Predictions of a model fitted to DFT (not simulated directly).

Calculations on Sr2ScRhO6 in R-3m with ML-r2SCAN meta-GGA yield an imaginary part of the dielectric constant due to interband transitions at 1 eV of 1.05.
Calculations on Y2ScPd4Al3 in P-4m2 with ML-r2SCAN meta-GGA yield a square root of the mean-square Fermi velocity of 3.95 ×10⁵ m/s.
Calculations on SrCoZn2Sn in Imm2 with ML-r2SCAN meta-GGA yield a quasi-static Q_LSPR (−ε1/ε2) at 633 nm of 0.26.
With ML-r2SCAN meta-GGA, we obtain for Ca13ZnAgIr2 in P4/mmm a square root of the mean-square Fermi velocity of 3.76 ×10⁵ m/s.
Calculations on Mg2CrPd5 in Pbam with ML-r2SCAN meta-GGA yield an average imaginary part of the interband relative permittivity (800–2500 nm) of 47.4.
With ML-r2SCAN+rVV10 and r2SCAN, we obtain for YCuSeS in P-6m2 a hole–LO-phonon Fröhlich coupling αh of 0.84.
Calculations on Rb2WCl4F2 in C2/m with ML-r2SCAN+U+rVV10 yield an electron DOS effective mass of 14.2 m₀.
With ML-r2SCAN, against HSE06's band edges, we obtain for interstitial C in DyVO4 in I41/a (remark: 4f levels left out) a depth of the defect's deepest level from the nearer band edge of 1.80 eV.
Calculations on ZrNbN3 in Pc with ML-r2SCAN meta-GGA yield a predicted lowest direct bandgap of 1.30 eV.
Calculations on CaLa7Ga12Pd4 in R3m with ML-r2SCAN meta-GGA yield a net magnetic moment μ of 0.000 μ_B/atom.
Calculations on Mg6RhSi in R-3 with ML-r2SCAN meta-GGA yield a ρλ along the worst axis of 19.9 ×10⁻¹⁶ Ω m².
With ML-r2SCAN meta-GGA, we obtain for La6NbSc5 in Immm a maximum plasma energy ħω_p of 2.71 eV.
With ML-r2SCAN meta-GGA, we obtain for Ni3RhPt12 in P4/mmm an imaginary part of the dielectric constant due to interband transitions at 0.75 eV of 70.
Calculations on C10H8BaCl4N2 in P21/c with ML-r2SCAN + SOC yield a linear spin-splitting coefficient of the conduction band of 0.0000 eV Å.
Calculations on O vacancy in Na6HoGa4B3Mo2O21 in P21 (in the growth that favours it most) with ML-r2SCAN with HSE06 band edges (remark: further charges may be stable) yield a charge-state -1 formation energy (EF at the VB maximum) of 6.93 eV.
With ML-r2SCAN+U, we obtain for CaMnCo2O4 in P21/m (at 300 K) a median vg of heat-carrying phonons of 3.34 km/s.
With ML-r2SCAN meta-GGA, we obtain for PtMn5Re4 in R-3m a ρ_calc of 14.6 g/cm^3.
With ML-r2SCAN+rVV10, we obtain for Na2NiRh2S6 in C2/m an electron DOS effective mass of 2.8 m₀.
Calculations on BaAg2Cl4 in I4_1/a with ML-r2SCAN meta-GGA yield a stiffness matrix element C33 of 45 GPa.
Calculations on Ba3Bi2Te2S4 in R-3m with ML-r2SCAN+rVV10 yield a predicted smallest direct gap including spin–orbit coupling (SOC) of 0.30 eV.
Calculations on NdPdGe2 in Cmcm with ML-r2SCAN meta-GGA yield an αs (opaque sample) of 43.1 %.
With ML-r2SCAN meta-GGA, we obtain for InCo12Ir2Se3N2 in Pmm2 a resistivity scaling figure of merit ρλ for the best axis of 21.3 ×10⁻¹⁶ Ω m².
With ML-r2SCAN meta-GGA, we obtain for ordered Zr1.5Ti1.5Mn4Al in Pm an imaginary part of the dielectric constant due to interband transitions at 2 eV of 21.4.
With ML-r2SCAN meta-GGA, we obtain for La3Mo in Imm2 a stiffness matrix element C33 of 53 GPa.
With ML-r2SCAN meta-GGA, we obtain for Er8CoGa3 in P6_3mc a Young's modulus E of 88 GPa.
Calculations on ZnVF6 in R-3 with ML-r2SCAN+U shifted to the HSE06 gap yield a no(589 nm) of 1.61.
Calculations on CuBe2CoO4 in I-4 with ML-r2SCAN+U yield a stiffness matrix element C13 of 155 GPa.
Calculations on Mn12Si6Ge2Pt7Rh21 in C2/m with ML-r2SCAN meta-GGA (remark: probably metallic, and in good metals electrons carry most of the heat) yield a minimum lattice thermal conductivity κ_min of 1.05 W/(m K).
Calculations on SrNb2F12 in P1 with ML-r2SCAN meta-GGA yield a TD of 194 K.
Calculations on SrNpO4 in C2/m with ML-r2SCAN meta-GGA yield a minimum lattice thermal conductivity κ_min of 0.99 W/(m K).
With ML-r2SCAN meta-GGA, we obtain for Sr3Y3AgSe8 in P21/m a stiffness matrix element C44 of 28.5 GPa.
Calculations on Ca2GaBi2 in Cmc2_1 with ML-r2SCAN+rVV10 yield a lowest plasmon frequency of 12.7 eV.